ML estimates for possibly hypothetical materials (not first-principles results):

Calculations on the Al(110)/PdSe₂ monolayer junction with ML-r2SCAN+rVV10 with HSE06 band edges (remark: this method failed a lab check) yield an electron barrier of 0.87 eV.
Calculations on crystalline RhN on an a-HfO₂ substrate, with 7 O/nm² at the interface with ML-DFT (r2SCAN) (remark: a learned potential made the glass; this method failed a lab check) yield an effective work function of 5.56 eV.
Calculations on the monoclinic Rb₃AlP₂(0 0 1) surface (C2/c, #15) with ML-r2SCAN+rVV10 yield a surface energy of 0.31 J/m2.
Calculations on crystalline Ni3Ta on amorphous Al2O3 with ML-DFT (r2SCAN) (remark: a learned potential made the glass; this method failed a lab check) yield an effective work function of 4.33 eV.